Output of a DFT surrogate

Task: estimate the ML-r²SCAN result for a neutral vacancy on the C sublattice in tetragonal W8MoNb2TaC11 (space group P4/mmm) (C-rich chemical potentials).
Answer: ΔEf -0.1 eV